Machine-learning estimates, not calculations

formula, space group, case, functional, remark, (2+/+) double donor level below the conduction band [eV]
ordered Hf0.5Zr0.5O2, Pc, "Fe_Hf–Ti_Zr, chemically ordered alloy", ML-estimated DFT-HSE06, shallow levels aren't counted, 5.12